Estimates, from a fitted model

Columns: ML-estimated volume per atom [Å³]; ML-estimated volume modulus [GPa]; ML-estimated modulus of rigidity [GPa]; ML-estimated formation enthalpy [eV/atom]
Cs2TeSe3 | 39 12.2 6.7 -0.84
NaTbH2S2O9 [P2_1/c] | 11.8 49.2 23.2 -2.07
indium iron oxide InFeO | 14.5 101 41.6 -0.94
niobium strontium oxide Nb4SrO11 | 13.1 161 43.5 -2.99
lithium cadmium nitride Li7CdN4 | 9.9 69 52 -0.42
BeH2Se2O8 [P21/c] | 12.2 25.0 18.3 -1.18
Fe2SiO4H2 | 10.1 87 38.8 -1.75
La4Ga5IrBrO18 | 13.8 118 40.5 -2.48
GaSb2Te2I4 | 37 17.8 8.8 -0.33
TlLa(WO4)2 | 14.5 94 36.0 -2.48
O7Br6 | 21 10.5 7.2 -0.06
Ba2Na3AsO6 | 15.3 67 33.0 -2.33
hafnium titanium silicide HfTiSi | 17.1 144 94 -0.81
Cs3Nb5S18Zr2 [Cc] | 26 26.9 16.6 -1.31
MoC3S2NOF6 [P-1] | 15.0 12.5 7.2 -1.23
sodium titanium oxide Na2TiO3 | 13.0 65 34.4 -2.68